# Machine-learning estimates for known or invented materials

We ran ML-r2SCAN+U shifted to the HSE06 gap on NbP2O6 (space group R-3) and found that its estimated absorption onset relative to the band gap is 0.076 eV.

We ran ML-r2SCAN shifted to the HSE06 gap + spin-orbit coupling on lead aluminate (space group #33) and found that its estimated absorption onset relative to the band gap is 0.087 eV.

When Mn3Fe2P6Rh2O24 (space group P-1) is calculated with ML-r2SCAN+U shifted to the HSE06 gap, the estimated absorption onset relative to the band gap is 0.054 eV.

When LiTiO(PO4) (space group P-1) is calculated with ML-r2SCAN+U shifted to the HSE06 gap, the estimated absorption onset relative to the band gap is 0.106 eV.

When Sr2RuSiO6 (space group P21/m) is calculated with ML-r2SCAN shifted to the HSE06 gap, the estimated absorption onset relative to the band gap is 0.118 eV.

We ran ML-r2SCAN+U shifted to the HSE06 gap on Cu5Co4AlO10 (space group #166) and found that its estimated absorption onset relative to the band gap is 0.421 eV.

We ran ML-r2SCAN shifted to the HSE06 gap on PbZr3O7 (space group P21/m) and found that its estimated absorption onset relative to the band gap is 0.344 eV.

We ran ML-r2SCAN shifted to the HSE06 gap on KInS2O8 (space group #12) and found that its estimated absorption onset relative to the band gap is 0.793 eV.

We ran ML-r2SCAN+U shifted to the HSE06 gap on K4AlNbTe2O12 (space group #33) and found that its estimated absorption onset relative to the band gap is 0.646 eV.

When LuY3O6 (space group #5) is calculated with ML-r2SCAN shifted to the HSE06 gap, the estimated absorption onset relative to the band gap is 0.133 eV.

When Sr2Si3O8 (space group P21/c) is calculated with ML-r2SCAN shifted to the HSE06 gap, the estimated absorption onset relative to the band gap is 0.718 eV.

When AuSbO3 (space group #15) is calculated with ML-r2SCAN shifted to the HSE06 gap, the estimated absorption onset relative to the band gap is 0.485 eV.

When Sr3Mg2Ag2As2P2 (space group #55) is calculated with ML-r2SCAN shifted to the HSE06 gap, the estimated absorption onset relative to the band gap is 0.161 eV.

We ran ML-r2SCAN shifted to the HSE06 gap on InAgCu2F8 (space group #97) and found that its estimated absorption onset relative to the band gap is 0.035 eV.

We ran ML-r2SCAN+rVV10 shifted to the HSE06 gap on C9H6FIO3Se (space group #2) and found that its estimated absorption onset relative to the band gap is 0.091 eV.

When Ba2K2HfSe5 (space group #12) is calculated with ML-r2SCAN+rVV10 shifted to the HSE06 gap, the estimated absorption onset relative to the band gap is 0.332 eV.

When Sc3Ag3TiS8 (space group #166) is calculated with ML-r2SCAN+rVV10 shifted to the HSE06 gap, the estimated absorption onset relative to the band gap is 0.135 eV.

We ran ML-r2SCAN+rVV10 shifted to the HSE06 gap on MgNb2O4 (space group Pbcm) and found that its estimated absorption onset relative to the band gap is 0.386 eV.

We ran ML-r2SCAN+U shifted to the HSE06 gap on BaCr(AlO3)2 (space group #2) and found that its estimated absorption onset relative to the band gap is 0.092 eV.

When FrTlI4 (space group #14) is calculated with ML-r2SCAN+rVV10 shifted to the HSE06 gap, the estimated absorption onset relative to the band gap is 0.096 eV.

We ran ML-r2SCAN shifted to the HSE06 gap + spin-orbit coupling on Rb2CuBi (space group #63) and found that its estimated absorption onset relative to the band gap is 0.372 eV.

We ran ML-r2SCAN+rVV10 shifted to the HSE06 gap on Rb2PdMoS4 (space group #70) and found that its estimated absorption onset relative to the band gap is 0.199 eV.

When Li2MnGeSe4 (space group #31) is calculated with ML-r2SCAN shifted to the HSE06 gap, the estimated absorption onset relative to the band gap is 0.129 eV.

We ran ML-r2SCAN shifted to the HSE06 gap on SrZnU2O8 (space group #166) and found that its estimated absorption onset relative to the band gap is 0.198 eV.